Estimates, from a fitted model

The ML-estimated fundamental band gap of Sn2AsS2 is roughly 2.07 electron volts.
The ML-estimated band gap of Nb3Ge2Se8Ag2 is close to 0.9 eV.